Properties predicted by machine learning for possibly hypothetical materials

When a neutral Zn vacancy in Al2ZnCo6Sn3 (I212121) (Zn-rich) is calculated with ML-DFT (r2SCAN), the ΔE_f is 1.0 eV.

We ran ML-DFT (r2SCAN) on a v_O (q = 0) center in monoclinic LuSiO2N (C2) (O-rich) and found that its ΔE_f is 6.0 eV.

When a v_Cs (q = 0) center in monoclinic CsAsOF4 (P21/c) (Cs-rich) is calculated with ML-DFT (r2SCAN), the ΔE_f is 7.1 eV.

When a neutral Mg vacancy in MgBe4Se2S3 (Imm2) (Mg-rich) is calculated with ML-r²SCAN+rVV10, the ΔE_f is 5.2 eV.